None of the values below was calculated or measured; each is a machine-learned estimate of what the named method would yield. Some random noise has been added.

Entry for the 1NN complex of a single P atom replacing O with a single Na interstitial in rutile GeO2: surrogate HSE06 complex binding energy (sum of the two neutral formation energies minus that of the neutral pair) = 2.01 eV.
Surrogate HSE06 | Sn substituting for B with the Ni-on-B substitution as its nearest neighbour in BAs (F-43m) | binding energy (neutral pair relative to its separate neutral parts, positive if bound) | 0.1 eV
The neutral complex binding energy for substitutional As on the Hf site next to the B-on-Hf substitution in HfO2 (Pca21), according to surrogate HSE06, is 4.32 eV.
The binding energy that surrogate HSE06 assigns to a defect pair in cuprite Cu2O with interstitial Ta next to Cr on the Cu sublattice (remark: all defects neutral) is 0.9 eV.
Question: For As substituting for O with Ru at an interstitial site as its nearest neighbour in α-Al2O3, what is the pair dissociation energy (energy needed to split the neutral pair into isolated neutral defects) in surrogate HSE06? Answer: about 5.4 eV.
The surrogate HSE06 result for the defect-pair binding energy of an extra Ni atom between lattice sites paired with N on the O sublattice at nearest-neighbour distance in CeO2 (Fm-3m) (remark: all defects neutral) is 2.58 eV.
Density functional theory with surrogate HSE06 puts the defect-defect binding energy for the Bi_F substitutional defect in the first coordination shell of one Y atom in place of a host Ca atom in fluorite CaF2 (remark: all defects neutral) at about 3.8 eV.
If you need the pair binding strength (energy by which the neutral pair lies below its separate neutral constituents) for W at a site normally held by La in the first coordination shell of one Bi atom in place of a host O atom in LaAlO3 (R-3c), surrogate HSE06 gives about 4.2 eV.
Property: pair dissociation energy (energy needed to split the neutral pair into isolated neutral defects); system: a single Pd atom replacing Si in the first coordination shell of Ta at an interstitial site in 4H-SiC; surrogate HSE06 value: 4.8 eV.
Surrogate HSE06 | As at a site normally held by Te with As at a site normally held by Te as its nearest neighbour in zinc-blende ZnTe | pairing energy (isolated neutral defects minus neutral pair, positive if bound) | 0.7 eV
